Predictions of a model fitted to DFT for real and hypothetical materials (not simulated directly).

With ML-r2SCAN+rVV10, we obtain for the Td-MoTe2/1L-PtS2 junction a W_ad (unrelaxed) of 0.3 J m⁻². With ML-r²SCAN, we obtain for Ba3Sr4MgZn4O12 (Cmcm) (remark: without LO-TO splitting) a maximum zone-center phonon frequency (no LO-TO splitting) of 648 1/cm. With ML-r²SCAN, we obtain for a (10-12) slab of hexagonal Mo2Si3Pd (P63/mmc) a work function Φ of 4.6 eV. With ML-r2SCAN+rVV10 with HSE06 band edges, we obtain for PtO2(100) covered by TaC(100) (remark: this method failed a lab check) an electron barrier height of 1.0 eV.